Estimated by a model fitted to DFT

Fm-3m TiC(100)/P6_3/mcm Y5Ge3(10-10) was studied in estimated r²SCAN+rVV10, where its work of separation W_sep equals 2.1 J m⁻².

I4/mmm Y2BiO2(001) on Pm-3m Ti3AlC(100) was studied in estimated r²SCAN+rVV10, where its work of separation W_sep equals 2.3 J m⁻².

Pm-3m YPt3(100)/Fm-3m Co(111) was studied in estimated r²SCAN+rVV10, where its work of separation W_sep equals 3.8 J m⁻².

Within estimated r²SCAN+rVV10, P-3m1 MgBr2(0001) on I41/amd BaCu2O2(100) is found to have a work of separation W_sep of 0.3 J m⁻².

Within estimated r²SCAN+rVV10, P6/mmm La10Si8O3(10-10)/Cmcm NbB(001) is found to have a work of separation W_sep of 3 J m⁻².

Within estimated r²SCAN+rVV10, Pm-3n W(110)/I4/mcm Mo5Ge3(110) is found to have a work of separation W_sep of 5.2 J m⁻².

Fm-3m NbN(100)/Pnnm PtGe2(101) was studied in estimated r²SCAN+rVV10, where its work of separation W_sep equals 2 J m⁻².

Pm-3m LuPd(100)/I4/mcm Co2B(101) was studied in estimated r²SCAN+rVV10, where its work of separation W_sep equals 4.5 J m⁻².

Within estimated r²SCAN+rVV10, Cmcm Fe3Al2Si4(001)/I4/m Ta4N5(100) is found to have a work of separation W_sep of 2.8 J m⁻².

Within estimated r²SCAN+rVV10, F-43m LiAlGe(110) on Fddd InOF(101) is found to have a work of separation W_sep of 2 J m⁻².

P63mc AlN(0001)A on Fm-3m HfO2(111) was studied in estimated r²SCAN+rVV10, where its work of separation W_sep equals 2.6 J m⁻².

Within estimated r²SCAN+rVV10, P63mc AlN(10-10) on R-3m KLaTe2(10-14) is found to have a work of separation W_sep of 1.4 J m⁻².

Within estimated r²SCAN+rVV10, Fm-3m Ag(110)/C2/m Al2O3(100) (remark: this method failed a lab check: work of separation) is found to have a work of separation W_sep of 0.6 J m⁻².

Within estimated r²SCAN+rVV10, Fm-3m KI(110)/Pnma SrGd2O4(001) is found to have a work of separation W_sep of 0.4 J m⁻².

Within estimated r²SCAN+rVV10, P-3m1 PtSe2(0001)/Fm-3m Mg2Si(110) (remark: this method failed a lab check: work of separation) is found to have a work of separation W_sep of 0.6 J m⁻².

Within estimated r²SCAN+rVV10, C2/m CoGe(100)/P6_3/mmc Hf(10-11) is found to have a work of separation W_sep of 4.7 J m⁻².

Fd-3m LuIr2(100) on R-3 SbI3(10-11) was studied in estimated r²SCAN+rVV10 (remark: this method failed a lab check: work of separation), where its work of separation W_sep equals 1.7 J m⁻².

Pnma TlAgTe(001)/R-3 MnTiO3(0001) was studied in estimated r²SCAN+rVV10, where its work of separation W_sep equals 0.9 J m⁻².

I4/mcm TlInSe2(110) on Cc Ga2Se3(010) was studied in estimated r²SCAN+rVV10, where its work of separation W_sep equals 0.9 J m⁻².

Fm-3m Co2FeSi(111)/Fddd Ag2SO4(111) was studied in estimated r²SCAN+rVV10 (remark: this method failed a lab check: work of separation), where its work of separation W_sep equals 1.6 J m⁻².

Within estimated r²SCAN+rVV10, I-42m Cu2CdSiTe4(110)/I-42m Cu2ZnSiTe4(110) is found to have a work of separation W_sep of 1.2 J m⁻².

Pm-3n Nb3Au(100)/Pmc2_1 InGaN2(010) [wurtzite (10-10)] was studied in estimated r²SCAN+rVV10 (remark: this method failed a lab check: work of separation), where its work of separation W_sep equals 3.6 J m⁻².

Pm-3m ScAl3(100)/Pm-3m LaPd3(100) was studied in estimated r²SCAN+rVV10, where its work of separation W_sep equals 4.9 J m⁻².

Pnnm PtGe2(101)/Fm-3m CoSi2(111) was studied in estimated r²SCAN+rVV10, where its work of separation W_sep equals 2.4 J m⁻².